an ML model of a dielectric-dependent hybrid with spin–orbit coupling gives the junction between La0.5Bi0.5Al0.25Sc0.75O3 and lanthanum scandate, coherently strained to (001)-oriented SrSnO3 (remark: this method failed a lab check) a VBO (first layer relative to the second layer) of 0.71 eV.

ML-DFT (r2SCAN) gives HgAl2SnP4 (100) (space group #121) an E_surf of 0.83 J m-2.

ML-HSE06 with spin–orbit coupling gives the junction between InGaAs (50% In) and aluminum antimonide, coherently strained to (001)-oriented InP (remark: this method failed a lab check) a CBO (second layer relative to the first layer) of 0.84 eV.

ML-DFT (r2SCAN) gives Bi2Pb2O7 (space group #227) a bulk modulus of 139 GPa.

ML-DFT (r2SCAN) gives Zr8Sc5Sb10N6 (space group #12) a ΔEf of -1.28 eV atom⁻¹.

ML-r²SCAN+rVV10 gives IrAsCl2 (space group #156) an average electron effective mass of 0.67 m_0.

ML-DFT (r2SCAN) gives Sr3MgIr4F24 (space group #44) an average electron effective mass of 21.0 m_0.

ML-r²SCAN with HSE06 band edges predicts that Te on Be's site in CdBe2Te3 (space group Cc) (in the growth that favours it most) (remark: further charges may be stable) has a defect formation energy E^f for a mid-gap Fermi level of 2.12 eV.

ML-DFT (r2SCAN) predicts that Nb6Sn4MoPd3 (space group #139) has a bulk modulus of 160 GPa.

ML-DFT (PBEsol) gives Zn2SiO4 phase II (110) an ionization potential of 7.54 eV.

ML-r²SCAN+rVV10 predicts that Ga at infinite dilution in Sb (space group #166) has a solution enthalpy referenced to the pure solute element of 0.24 eV.

ML-DFT (r2SCAN) predicts that Na8Ca7Al7HBr42 (space group #63) has an average electron effective mass of 0.60 m_0.